This document contains no calculations or measurements, only machine-learned estimates of what each named method would give. Some random noise has been added.

Entry for the nearest-neighbour configuration of Te on a host lattice site and Ti at an interstitial site in Si (remark: all defects neutral): ML-predicted HSE06 defect-pair binding energy = 0.65 eV.
The ML-predicted r2SCAN+rVV10 data give the relaxed separation energy per unit area for the Sn(100)/CuAl2-type Ni2B(101) interface with S at a dose of 3.8e14 cm^-2 (remark: this method has passed no lab check, and failed one on pairs that react) as 1.06 J/m2.
For an interface between TaNi2 (relaxed from COD 1522278) and Si(111) containing the Mo interstitial (remark: an idealized interface), the interface segregation energy (referenced to the dopant inside the semiconductor, negative if the best interface site attracts it) expected from ML-predicted r2SCAN is -2.4 eV.
The ML-predicted r2SCAN result for the minimum segregation energy (interface minus semiconductor interior, at the most favourable site) of the Sn-on-Si substitution at the interface between Sc2Pt and Si(111) (remark: an idealized interface) is -0.1 eV.
